A fitted model's guesses for known or invented materials (not first-principles results)

Ga$_3$Y$_4$ [Cm]
functional: ML-r2SCAN
elastic constant (C13): 35 GPa